CsNpO$_{2}$(SO$_{4}$) [Pbcm] by ML-r²SCAN shifted to the HSE06 gap → E$_{onset}$ (direct absorption, α = 1/μm) 3.95 eV
ordered K$_{0.5}$Li$_{1.5}$U$_{2}$MoO$_{10}$ [P2$_{1}$] by ML-r²SCAN shifted to the HSE06 gap → E$_{onset}$ (direct absorption, α = 1/μm) 4.02 eV
FrRb$_{4}$Fe$_{2}$Cu$_{2}$Cl$_{15}$ [Pnma] by ML-r²SCAN+rVV10 shifted to the HSE06 gap → E$_{onset}$ (direct absorption, α = 1/μm) 2.48 eV
sodium gadolinium double tungstate [P$\bar{1}$] by ML-r²SCAN shifted to the HSE06 gap → E$_{onset}$ (direct absorption, α = 1/μm) 5.21 eV
La$_{2}$MgN$_{2}$Cl$_{2}$ [I4/mmm] by ML-r²SCAN+rVV10 shifted to the HSE06 gap → E$_{onset}$ (direct absorption, α = 1/μm) 2.55 eV
Ca$_{4}$Ta$_{2}$O$_{9}$ [P6$_{3}$/m] by ML-r²SCAN+U shifted to the HSE06 gap → E$_{onset}$ (direct absorption, α = 1/μm) 6.29 eV
TlLaZn$_{2}$F$_{8}$ [I422] by ML-r²SCAN shifted to the HSE06 gap → E$_{onset}$ (direct absorption, α = 1/μm) 6.36 eV
AgBiO(SeO$_{4}$) [C2/c] by ML-r²SCAN shifted to the HSE06 gap + SOC → E$_{onset}$ (direct absorption, α = 1/μm) 2.01 eV
InCrSO$_{6}$ [P$\bar{3}$1c] by ML-r²SCAN+U shifted to the HSE06 gap → E$_{onset}$ (direct absorption, α = 1/μm) 4.27 eV
FrCuHgS$_{2}$ [Cmme] by ML-r²SCAN+rVV10 shifted to the HSE06 gap → E$_{onset}$ (direct absorption, α = 1/μm) 3.16 eV
RuSbF$_{5}$ [C2/c] by ML-r²SCAN+U shifted to the HSE06 gap → E$_{onset}$ (direct absorption, α = 1/μm) 2.89 eV
C$_{3}$H$_{10}$Br$_{3}$HgN [P2$_{1}$/c] by ML-r²SCAN+rVV10 shifted to the HSE06 gap → E$_{onset}$ (direct absorption, α = 1/μm) 3.81 eV
SrFeMoO4 [Pmc21] by ML-r²SCAN+U shifted to the HSE06 gap → E$_{onset}$ (direct absorption, α = 1/μm) 1.55 eV
K$_{2}$Pb$_{3}$Br$_{8}$ [Cmcm] by ML-r²SCAN+rVV10 shifted to the HSE06 gap → E$_{onset}$ (direct absorption, α = 1/μm) 3.86 eV
SrMn$_{2}$Ti$_{3}$(PO$_{4}$)$_{6}$ [P1] by ML-r²SCAN+U shifted to the HSE06 gap → E$_{onset}$ (direct absorption, α = 1/μm) 2.71 eV
HfIr(CO3)2 [R-3] by ML-r²SCAN shifted to the HSE06 gap → E$_{onset}$ (direct absorption, α = 1/μm) 3.08 eV
Rb$_{2}$Fe$_{2}$As$_{2}$O [I4/mmm] by ML-r²SCAN+rVV10 shifted to the HSE06 gap → E$_{onset}$ (direct absorption, α = 1/μm) 1.08 eV
SrRbNO$_{4}$ [P$\bar{1}$] by ML-r²SCAN shifted to the HSE06 gap → E$_{onset}$ (direct absorption, α = 1/μm) 6.26 eV
K2PtS15 [Cc] by ML-r²SCAN+rVV10 shifted to the HSE06 gap → E$_{onset}$ (direct absorption, α = 1/μm) 2.66 eV
Ag3BiS3 [R-3] by ML-r²SCAN+rVV10 shifted to the HSE06 gap → E$_{onset}$ (direct absorption, α = 1/μm) 1.99 eV
HgI$_{3}$SH$_{4}$Cl$_{2}$ [P$\bar{1}$] by ML-r²SCAN+rVV10 shifted to the HSE06 gap → E$_{onset}$ (direct absorption, α = 1/μm) 2.88 eV
Ba$_{8}$O$_{7}$(O$_{2}$) [R$\bar{3}$m] by ML-r²SCAN+rVV10 shifted to the HSE06 gap → E$_{onset}$ (direct absorption, α = 1/μm) 3.77 eV
C$_{7}$H$_{6}$N$_{4}$Zn [P$\bar{1}$] by ML-r²SCAN+rVV10 shifted to the HSE06 gap → E$_{onset}$ (direct absorption, α = 1/μm) 5.08 eV
CsNa$_{2}$Tl$_{3}$SbS$_{9}$ [P1] by ML-r²SCAN+rVV10 shifted to the HSE06 gap → E$_{onset}$ (direct absorption, α = 1/μm) 2.03 eV